Values estimated by a neural network for materials that may not exist

[ML-DFT-r2SCAN] C10H10N4 (space group P-1): shear modulus = 5.2 GPa
[ML-r²SCAN+rVV10] orthorhombic Cs₂CdSnTe₄ (space group Fddd, No. 70): shear modulus = 5.7 GPa